Machine-learning estimates for real and hypothetical materials (not calculations)

When a film of CaF$_2$(111) on YCuS$_2$(001) is calculated with ML-r²SCAN+rVV10 with HSE06 band edges, the valence-band edge of CaF$_2$ above that of YCuS$_2$ is -4.3 eV.